In place of calculations or measurements, all entries below give a machine-learned model's estimate of what the named method would yield. Some random noise has been added.

The entry for a complex of Pd at an interstitial site and the C-on-O substitution at nearest-neighbour separation in polar orthorhombic HfO2 (remark: all defects neutral) records the ML-HSE06 binding energy as 4.16 eV.
For a pair of adjacent defects in tetragonal SrTiO3 comprising one Si atom in place of a host O atom and the P_Sr substitutional defect, we find the ML-HSE06 pair binding energy (energy of the isolated neutral defects minus that of the neutral pair) to be 3.52 eV.
Modelling Li substituting for Si next to substitutional In on the Si site in SiC (F-43m) with ML-HSE06, one finds that the association energy (energy released on pairing, with all species neutral) is 0.4 eV.
The ML-HSE06 result for the binding energy (neutral pair relative to its separate neutral parts, positive if bound) of a pair of adjacent defects in GaN comprising Se occupying one N site and an interstitial H atom is about 0.47 eV.
Here the pairwise binding energy for the 1NN complex of N occupying one Se site with an adsorbed Pd atom in monolayer WSe2 (remark: all defects neutral) is given by ML-HSE06 as 2.49 eV.
Property: pair binding energy (neutral charge states, negative if unbound); system: substitutional H on the Mo site as a nearest neighbour of one Pt atom adsorbed on the sheet in monolayer MoTe2; ML-HSE06 value: about 3.6 eV.
The ML-HSE06 functional places the defect-defect binding energy for a single Al vacancy in α-Al2O3 after capturing an interstitial Pd atom (remark: all defects neutral) at 11.2 eV.
